## Zn3Sb4O6Cl6 (I-43m), Sb and Zn on each other's sites, charge: 0
ML-DFT (r2SCAN) results
energy to exchange two nearby atoms: 2.21 eV

## GeO2 (C2/c), (20-1) slab
ML-DFT (r2SCAN) results
surface energy: 1.01 J/m2

## Ag2BiGeO5 (Cc)
ML-r2SCAN+rVV10 results
hole mass: 5.1 m_e

## Nb3Pt (Cmcm), (111) slab
ML-DFT (r2SCAN) results
work function: 4.00 eV

## NdCrO2 (P4/mmm)
ML-DFT (r2SCAN) results
energy of formation: -2.60 eV/atom

## Cd0.625Zn0.375S/In0.75Ga0.25As0.75P0.25 on InP(001)
ML-HSE06+SOC results
remark: this method failed a lab check
hole barrier from the first layer into the second: -1.19 eV

## CaMgRu2Ge2 (P4mm)
ML-DFT (r2SCAN) results
bulk modulus: 81 GPa

## Rh2P on ZnS(001)
ML-DFT (r2SCAN) results
interface energy: 1.30 J/m²

## Ta6Ni16Si7 (Fm-3m)
ML-DFT (r2SCAN) results
predicted band gap: 0.00 eV

## Sr2PdZn (Amm2)
ML-DFT (r2SCAN) results
bulk modulus: 32.7 GPa

## Ra3(PO4)2 (R-3m)
ML-hybrid DFT (HSE06) results
predicted band gap: 6.80 eV

## YScO3/KTa0.5Nb0.5O3 on LaYO3(001)
an ML model of a dielectric-dependent hybrid+SOC results
remark: this method failed a lab check
hole barrier from the first layer into the second: -0.22 eV

## cubic SrF2(110)/cubic Cu3VSe4(110)
ML-r2SCAN+rVV10 with HSE06 band edges results
valence offset (film less substrate): -4.64 eV

## Ga (Fm-3m), dilute Cu solute
ML-DFT (r2SCAN) results
heat of solution from its element: 0.13 eV

## SrK2S2 (P-3m1), (10-11) slab
ML-DFT (r2SCAN) results
ionization energy: 3.73 eV

## CsNa2VS4 (I-42m), (102) slab
ML-r2SCAN+rVV10 results
ionization energy: 4.88 eV

## amorphous Sb24Ge32Ta10S34
ML-r2SCAN+D3 results
remark: a learned potential made the glass
formation energy: -0.21 eV/atom

## LiNbW3Si8N16 (R3m), (0001) slab
ML-DFT (r2SCAN) results
adsorption energy of F by r2SCAN: 1.10 eV

## BaSr3O4 (Pm-3m), Li_{Sr} defect
an ML model of the study of a defect (r2SCAN, against HSE06's band edges, with one trapped carrier's self-interaction removed) results
remark: further charges may be stable
defect's formation energy in mid-gap, under the growth that favours it: 0.21 eV

## CaV2O6 (C2/m), Mo_{V} defect
ML-r2SCAN with HSE06 band edges results
remark: further charges may be stable
transition level above valence band (+1/0): 3.39 eV

## a-HfO0.86N0.76
ML-r2SCAN+rVV10 results
remark: a learned potential made the glass
Young's modulus: 166 GPa

## Sr24Zr3RuO32 (Pm-3m)
ML-DFT (r2SCAN) results
energy of formation: -3.01 eV/atom

## ScTi3Be2Fe2B10 (C2/m)
ML-DFT (r2SCAN) results
bulk modulus: 225 GPa

## BL SnSbHO3
ML-r2SCAN+rVV10 results
remark: this method failed a lab check
work of separation: 0.358 J/m²